| Compound | Space group | Functional | Remark | Result |
|---|---|---|---|---|
| amorphous Si0.5Nb0.28Zr0.22O2.14 | - | ML-r2SCAN+rVV10 | a learned potential made the glass | Young's modulus 68 GPa |
| Y3Pd20P6 | Fm-3m | ML-GGA-PBEsol | - | formation energy -0.78 eV per atom |